At the ML-r2SCAN+rVV10 level, B-terminated VB$_2$(0001) with an Al(111) overlayer shows an interface distance d$_{int}$ of 1.99 angstrom.
According to ML-r2SCAN+rVV10, MoB$_2$(01−12) with a W(110) overlayer has an interface distance d$_{int}$ of 1.84 angstrom.
At the ML-r2SCAN+rVV10 level, TaSi$_2$(10−11) with an Au(001) overlayer shows an interface distance d$_{int}$ of 1.48 angstrom.
According to ML-r2SCAN+rVV10, Al(001) on LaInO3(100) (orthorhombic perovskite structure) has an interface distance d$_{int}$ of 1.41 angstrom.
According to ML-r2SCAN+rVV10, Ti-terminated TiB$_2$(0001) with a Nb(110) overlayer has an interface distance d$_{int}$ of 2.48 angstrom.
According to ML-r2SCAN+rVV10, rock salt-structured TaN(001) with a Pd(001) overlayer has an interface distance d$_{int}$ of 2.07 angstrom.
According to ML-r2SCAN+rVV10, B-terminated W$_2$B(001) with a Pb(001) overlayer has an interface distance d$_{int}$ of 2.01 angstrom.
According to ML-r2SCAN+rVV10, Sr(001) on MoN(10−10) (δ-MoN structure) has an interface distance d$_{int}$ of 1.94 angstrom.
According to ML-r2SCAN+rVV10, LiYF$_4$(112) with a NiAl(110) overlayer has an interface distance d$_{int}$ of 2.04 angstrom.
At the ML-r2SCAN+rVV10 level, Sb(0001) on ZrSi2(001) (C49 structure) shows an interface distance d$_{int}$ of 2.29 angstrom.
At the ML-r2SCAN+rVV10 level, CuAu(101) on AlN(10−10) (wurtzite structure) shows an interface distance d$_{int}$ of 2.16 angstrom.
At the ML-r2SCAN+rVV10 level, ReB$_2$(11−20) with a CuPd(110) overlayer shows an interface distance d$_{int}$ of 1.86 angstrom.
According to ML-r2SCAN+rVV10, α-cristobalite-structured SiO$_2$(001) with a Re(0001) overlayer has an interface distance d$_{int}$ of 1.61 angstrom.
At the ML-r2SCAN+rVV10 level, Pb(111) on Zr-ended SrZrO3(101) (orthorhombic perovskite structure) shows an interface distance d$_{int}$ of 2.68 angstrom.
According to ML-r2SCAN+rVV10, Ti-terminated Ti$_2$SC(0001) with a Sb(0001) overlayer has an interface distance d$_{int}$ of 2.30 angstrom.
At the ML-r2SCAN+rVV10 level, TiAl(101) on CaWO4(001) (scheelite structure) shows an interface distance d$_{int}$ of 1.38 angstrom.
At the ML-r2SCAN+rVV10 level, Ti-terminated Ti$_3$AlC$_2$(0001) with an Os(0001) overlayer shows an interface distance d$_{int}$ of 2.32 angstrom.
According to ML-r2SCAN+rVV10, Pd$_2$Si(11−21) with a Na(110) overlayer has an interface distance d$_{int}$ of 2.04 angstrom.
According to ML-r2SCAN+rVV10, TiB(210) with a Ce(001) overlayer has an interface distance d$_{int}$ of 2.15 angstrom.
At the ML-r2SCAN+rVV10 level, Al3Sc(111) on NbN(110) (rock salt structure) shows an interface distance d$_{int}$ of 2.00 angstrom.
According to ML-r2SCAN+rVV10, ReB$_2$(11−20) with a Pd(001) overlayer has an interface distance d$_{int}$ of 1.81 angstrom.
At the ML-r2SCAN+rVV10 level, Sn-terminated Zr$_2$SnC(0001) with a Ga(010) overlayer shows an interface distance d$_{int}$ of 2.49 angstrom.
According to ML-r2SCAN+rVV10, TaN-terminated Ta$_2$N(−12−11) with an AgMg(110) overlayer has an interface distance d$_{int}$ of 2.30 angstrom.
According to ML-r2SCAN+rVV10, CeO$_2$(111) with a Ni(111) overlayer has an interface distance d$_{int}$ of 1.52 angstrom.